Rough figures, taken from calculations and perturbed at random

Formula; Symmetry; Case; Method; Remark; Trap depth E_c − E_t (3−/4−) [eV]
HfO2; Pca21; Ta on Hf's site; approximate HSE06; "some electrons of Ta_Hf(-3) may be the host's own; some electrons of Ta_Hf(-4) may be the host's own"; 0.31